Rough figures, taken from calculations and perturbed at random.

Based on approximate hybrid DFT (HSE06), the metastable transition level ε(1+/0) measured down from the CBM for In on Hf's site next to S on O's site in monoclinic HfO2 (P21/c) (remark: a level of In_Hf–S_O may be missing) is estimated at about 2.7 eV.
Going by approximate r2SCAN+rVV10 with HSE06 band edges, the band offset VBM(ZnSb2O6) − VBM(RuGe) for the ZnSb2O6(100) [P4_2/mnm]/RuGe(100) [P2_13] heterojunction should be about -2.60 eV.
Density functional theory with approximate DFT (r2SCAN) puts the ΔE_seg per defect for a (10-13) grain boundary in Ru, second form, with C in hole 1 at -0.62 eV.
The entry for the complex formed by H at an interstitial site and the O self-interstitial in α-Al2O3 (remark: the host may rearrange around H_i–O_i(+3)) records the approximate PBE0 transition level ε(3+/2+) measured from the VBM as about 0.50 eV.
Approximate r2SCAN+rVV10 with HSE06 band edges | the AlSb(100) [F-43m]/LaSF(001) [P4/nmm] heterojunction | band offset VBM(AlSb) − VBM(LaSF) | 1.86 eV
Density functional theory with approximate PBE0 puts the transition level ε(1+/0) measured from the VBM for the complex formed by La at the Ca position and the F vacancy in fluorite CaF2 at 7.8 eV.
In the case of the complex formed by Ga at the Mg position and H at an interstitial site in rocksalt MgO, the metastable transition level ε(1+/0) measured down from the CBM from approximate hybrid DFT (HSE06) is about 3.10 eV.
If you need the pairing energy for neutral defects (positive = bound) for the complex formed by P at the S position and the S vacancy in 2H-MoS2, approximate hybrid DFT (HSE06) gives 0.05 eV.
The approximate hybrid DFT (HSE06) prediction for the metastable transition level ε(4+/3+) measured down from the CBM of the complex formed by N at the O position and Sn at the Hf position in monoclinic HfO2 is about 4.5 eV.
Density functional theory with approximate DFT (r2SCAN) puts the solute segregation energy at the strongest trapping site for I in hcp Co at 700 K at about -0.7 eV.
If approximate DFT (r2SCAN) is used for the complex formed by Hf at the Si position and N at the O position in alpha-quartz SiO2, the resulting transition level ε(2+/1+) measured from the VBM is about 0.67 eV.
At the approximate DFT (r2SCAN) level, the 3D migration barrier for vacancy-mediated Sc diffusion on the Y sublattice in Y2O3 (Ia-3, bixbyite, charge state -3) is 2.65 eV.
This section concerns the complex formed by F at the O position and the In vacancy in bixbyite In2O3 (Ia-3), whose minimum energy found with respect to the nearest pair for charge -2 and defect–defect distance 4.98 Å in approximate DFT (r2SCAN) is 0.72 eV.
Based on approximate hybrid DFT (HSE06), the highest transition-state energy among solute hops for vacancy-mediated Y diffusion on the In sublattice in In2O3 (Ia-3, bixbyite, charge state -3) is estimated at 2.12 eV.
Next is the complex formed by Mg at the Ga position and Mg at the Ga position in alpha-GaN, where approximate hybrid DFT (HSE06) puts the pairing energy for neutral defects (positive = bound) at -0.17 eV.
Approximate DFT (r2SCAN) predicts the pairing energy for C_{As}^1- + O_{As}^1+ ⇌ (C_{As}-O_{As})^0 (positive = bound) for the complex formed by C at the As position and O at the As position in zincblende AlAs to be 1.01 eV.
The minimum energy found with respect to the nearest pair for charge +2 and defect–defect distance 4.17 Å that approximate DFT (r2SCAN) assigns to F on O's site next to Zr on Sc's site in cubic Sc2O3 (Ia-3) is about -0.04 eV.
